Estimates from a network trained on simulations for possibly hypothetical materials.

We ran an ML model of a learned potential on amorphous Al26As63Se11 and found that its density is 4.18 g/cm³.
We ran ML-r2SCAN+rVV10 on triclinic CuFeO4·5H2O (P-1) and found that its shear modulus is 21.4 GPa.
When orthorhombic Cu2CdGeS4 (Pmn2_1) is calculated with ML-r2SCAN, the mean electron mass is 0.159 electron masses.
We ran ML-r2SCAN on the (10-12) surface of Pt2InBi (P-6m2) and found that its work function is 4.42 eV.